tetragonal MgPtAu₂ intermetallic (space group I4̄m2) | ML-DFT-r2SCAN | ε1 at 633 nm -7